compound	symmetry	system	method	remark	result
tetragonal FeF2(001)/tetragonal MgF2(100) junction	-	-	ML-r²SCAN+rVV10 with HSE06 band edges	-	valence-band offset (FeF2 minus MgF2) 4.66 eV
Sr2Zn8CuPt2Au	I-42m	-	ML-r²SCAN	-	ΔHf -0.41 eV atom⁻¹
Ti4Rh7Ge6	Im-3m, #229	-	ML-r²SCAN	-	predicted band-gap energy 0.00 eV
Ba3Cr(BTe3)3	R-3, #148	-	ML-HSE	-	predicted band-gap energy 1.11 eV
CaPr2O4	C2/m, #12	interstitial Ca	ML-r²SCAN with HSE06 band edges	further charges may be stable; 4f levels left out	transition level ε(+/0) measured from the VBM 4.56 eV
Pnma Rb2ZnCl4(001) on P-3m1 CaMg2As2(0001)	-	-	ML-r²SCAN+rVV10 with HSE06 band edges	-	valence-band offset (Rb2ZnCl4 minus CaMg2As2) -4.59 eV
Lu2Sc2HgBr6O4	Pmm2	-	ML-r²SCAN+rVV10	-	hole effective mass 1.15 m₀
B14H14Fe2Sn2O5	Pc, #7	-	ML-r²SCAN+rVV10	-	hole effective mass 12.8 m₀
Co3Ga4(VO4)6	P-1, #2	-	ML-r²SCAN+U	without LO-TO splitting	highest Γ-point phonon frequency 956 cm-1
ScGe2Bi7Te7	P3m1	-	ML-HSE06 with spin-orbit coupling	-	predicted band-gap energy 0.00 eV
In0.875Ga0.125As/Hg0.375Cd0.625S0.3125Te0.6875 heterojunction, strained to In0.75Al0.25As (001)	-	-	ML-HSE06+SOC	this method failed a lab check	conduction-band offset (Hg0.375Cd0.625S0.3125Te0.6875 minus In0.875Ga0.125As) 0.23 eV
GaO	C2/m, #12	-	ML-r²SCAN+rVV10	-	me* 0.30 m₀
ZrTaVO6	P42nm, #102	(1 1 0) slab	ML-r²SCAN	-	E_vac − E_VBM 4.91 eV
Ba2SbO4	I4/mmm, #139	-	ML-HSE	-	predicted band-gap energy 0.00 eV
GaAs/Zn0.75Mg0.25S0.375Se0.5625Te0.0625 on InP(001)	-	-	ML-HSE06+SOC	this method failed a lab check	valence-band offset (GaAs minus Zn0.75Mg0.25S0.375Se0.5625Te0.0625) 1.05 eV
Fe4Zn3Si	P4/mmm, #123	(1 0 4) slab	an ML model of the study of adsorption in HSE06+D4 (starting from r²SCAN's structures)	-	energy of adsorption of CO from the D4-corrected HSE06 hybrid functional -2.02 eV
amorphous Ge19As33Te33Se15	-	-	ML-r²SCAN+rVV10	a learned potential made the glass	Young modulus 21.2 GPa
Sc2Mg2CuAu2Zn	P-4m2, #115	-	ML-r²SCAN	-	G 40.7 GPa
MnCdPbI6	Cmc21, #36	-	ML-r²SCAN+U+rVV10	-	bulk modulus B0 16.5 GPa
a-Pb21Si14S65 (at.%)	-	-	ML-r²SCAN+D3	a learned potential made the glass	predicted bandgap energy with band tails omitted 2.07 eV
Au with Cl in solid solution (450 K)	-	-	ML-r²SCAN	-	grain-boundary segregation free energy ΔG_seg -0.56 eV
a-Bi23Ge21As14Se42 (at.%)	-	-	ML-r²SCAN	a learned potential made the glass	static dielectric constant ε0 20.0
a-(MgO)0.49(ZnO)0.28(CaO)0.23	-	-	ML-r²SCAN+rVV10	a learned potential made the glass	mass density 3.62 g/cc
SiC(111)B (F-43m)/tetragonal AgLaOS(001) stack	-	-	ML-r²SCAN+rVV10	this method failed a lab check	interfacial work of separation 2.34 J m-2
Sr2Hf3O8	C2/m, #12	-	ML-r²SCAN+rVV10	-	me* 0.97 m₀
La2CdHgS7	P-4m2, #115	-	ML-r²SCAN	-	me* 0.42 m₀
Sc7Co2S2	Imm2, #44	(1 1 0) slab	ML-r²SCAN	-	work function Φ 3.22 eV
HfSi/H-terminated diamond(100) contact	-	-	ML-r²SCAN with HSE06 band edges	this method failed a lab check	n-type Schottky barrier 4.76 eV
a-As35P65 (at.%)	-	-	ML-r²SCAN+rVV10	a learned potential made the glass	E_form 0.09 eV atom⁻¹
HgMg2Se3	Cc, #9	Se-on-Hg antisite	ML-DD-RSH-CAM	further charges may be stable	transition level ε(+/0) measured from the VBM 0.98 eV
Ra2MgUO6	Fm-3m, #225	-	ML-r²SCAN	-	G 61 GPa
Gd10Y3Sc3O24	C2, #5	-	ML-HSE	-	high-frequency dielectric constant ε∞ 3.71